Output of a DFT surrogate for real and hypothetical materials.

When amorphous Al53Ga47 oxynitride with 50% N is calculated with ML-r2SCAN+rVV10 (remark: a learned potential made the glass), the modulus of elasticity is 163 GPa.

When Si0.55In0.33B0.12O1.291N0.323 glass is calculated with ML-r2SCAN+rVV10 (remark: a learned potential made the glass), the modulus of elasticity is 92 GPa.

When amorphous Cu48Ta52 at 2.101 g/cm³ is calculated with ML-r2SCAN+rVV10 (remark: a learned potential made the glass), the modulus of elasticity is 132 GPa.

We ran ML-r²SCAN on glassy Ni64Ga13B23 (remark: a learned potential made the glass; the modulus is about 15% above a fully relaxed glass's) and found that its modulus of elasticity is 132 GPa.

We ran ML-r2SCAN+rVV10 on (SrO)0.471(SiO2)0.379(Al2O3)0.149 glass (remark: a learned potential made the glass) and found that its modulus of elasticity is 69 GPa.

When glassy Fe79Ti12P9 is calculated with ML-r²SCAN (remark: a learned potential made the glass; the modulus is about 15% above a fully relaxed glass's), the modulus of elasticity is 139 GPa.

We ran ML-r2SCAN+rVV10 on amorphous In69Sn25Lu6 oxide (remark: a learned potential made the glass) and found that its modulus of elasticity is 113 GPa.

When Sn28Ge7Se65 glass is calculated with ML-r2SCAN+rVV10 (remark: a learned potential made the glass), the modulus of elasticity is 22.2 GPa.

We ran ML-r2SCAN+rVV10 on (ZrO2)0.876(Al2O3)0.124 glass (remark: a learned potential made the glass) and found that its modulus of elasticity is 143 GPa.

We ran ML-r2SCAN+rVV10 on Si0.55B0.37Ga0.08O0.562N0.809 glass (remark: a learned potential made the glass) and found that its modulus of elasticity is 139 GPa.

We ran ML-r2SCAN+rVV10 on amorphous Al62N20Si16P2 oxide (remark: a learned potential made the glass) and found that its modulus of elasticity is 121 GPa.

When Ag39S61 glass is calculated with ML-r2SCAN+rVV10 (remark: a learned potential made the glass), the modulus of elasticity is 34.0 GPa.

When (Al2O3)0.339(Ta2O5)0.274(ZrO2)0.323(SiO2)0.065 glass is calculated with ML-r2SCAN+rVV10 (remark: a learned potential made the glass), the modulus of elasticity is 119 GPa.

We ran ML-r2SCAN+rVV10 on La62As16Se22 glass (remark: a learned potential made the glass) and found that its modulus of elasticity is 44.6 GPa.

We ran ML-r2SCAN+rVV10 on Y0.64In0.36O0.982N0.345 glass (remark: a learned potential made the glass) and found that its modulus of elasticity is 103 GPa.

We ran ML-r²SCAN on glassy W60Hf7B33 (remark: a learned potential made the glass; the modulus is about 15% above a fully relaxed glass's) and found that its modulus of elasticity is 279 GPa.

When amorphous S76B16Sr8 oxide is calculated with ML-r2SCAN+rVV10 (remark: a learned potential made the glass), the modulus of elasticity is 40.8 GPa.

We ran ML-r2SCAN+rVV10 on amorphous Se30Te70 (remark: a learned potential made the glass) and found that its modulus of elasticity is 17.7 GPa.

When amorphous As38Ag26Se36 is calculated with ML-r2SCAN+rVV10 (remark: a learned potential made the glass), the modulus of elasticity is 32.4 GPa.

We ran ML-r2SCAN+rVV10 on Si27Te12Se34S27 glass (remark: a learned potential made the glass) and found that its modulus of elasticity is 12.3 GPa.

We ran ML-r2SCAN+rVV10 on Si0.67Ta0.33O1.342N0.548 glass (remark: a learned potential made the glass) and found that its modulus of elasticity is 106 GPa.

When (In2O3)0.439(GeO2)0.288(ZnO)0.158(SnO2)0.115 glass is calculated with ML-r2SCAN+rVV10 (remark: a learned potential made the glass), the modulus of elasticity is 102 GPa.

We ran ML-r2SCAN+rVV10 on (ZnO)0.423(In2O3)0.154(SiO2)0.295(Ga2O3)0.128 glass (remark: a learned potential made the glass) and found that its modulus of elasticity is 92 GPa.

When Fe25C75 glass (at.%) is calculated with ML-r²SCAN (remark: a learned potential made the glass; the modulus is about 15% above a fully relaxed glass's), the modulus of elasticity is 179 GPa.